Machine-learning estimates, not calculations

| Crystal | Space group | Case | Method | Result |
|---|---|---|---|---|
| CaF2 | Fm-3m | complex of a strontium atom occupying a calcium site and an extra, interstitial chlorine atom | ML-estimated HSE06 | neutral binding energy 0.31 eV |
| monoclinic ZrO2 | P21/c | complex of Sc replacing a Zr atom and a W atom occupying a Zr site | estimated HSE06 | binding energy for all-neutral constituents 3.23 eV |